Surrogate-model predictions for possibly hypothetical materials (not first-principles results):

crystal & space group & functional & remark & highest-frequency Γ mode without LO–TO splitting [1/cm] \\
\hline
ordered RbZnAs$_{0.5}$P$_{0.5}$ & P-6m2, hexagonal & ML-r2SCAN+rVV10 & without LO-TO splitting & 286 \\
Mn5GaO12 & C2/m & ML-r2SCAN+U+rVV10 & without LO-TO splitting & 656 \\
C$_8$H$_8$I$_2$CoN$_4$ & I4$_1$22, tetragonal & ML-r2SCAN+rVV10 & without LO-TO splitting & 3281 \\
lithium beryllium chloride (Li$_4$BeCl$_6$) & Cc, monoclinic & ML-r²SCAN & without LO-TO splitting & 596 \\